ML estimates for materials that may not exist:

ML-HSE run on orthorhombic CsRbYScF₈ in #63 finished: electronic permittivity = 2.1
ML-r2SCAN and r2SCAN+rVV10 run on trigonal GaSiAsS in #156 finished: electronic permittivity = 7.7
ML-r2SCAN+rVV10 and HSE06 run on cubic cesium hexachlororuthenate(IV) in #225 finished: electronic permittivity = 3.2
ML-r2SCAN0 run on orthorhombic Lu₂HfO₅ in #63 finished: electronic permittivity = 3.2
ML-r2SCAN and HSE06 run on monoclinic copper(II) pyrophosphate in #12 finished: electronic permittivity = 3.1
ML-HSE run on rhombohedral magnesium zirconate in #161 finished: electronic permittivity = 3.8
ML-HSE run on CsTl4BiAl4Ge5O20 in P-4 finished: electronic permittivity = 3.0
ML-r²SCAN run on Sr3VO4 in P2/c finished: electronic permittivity = 4.3